Estimated by a model fitted to DFT

Q: What does surrogate r2SCAN+rVV10 give for Ba₃SnO(100) (Pm3̄m) deposited on LaGaO₃(100) (Pnma) (remark: this method failed a lab check: work of separation)?
A: The work of separation is 1.41 J/m².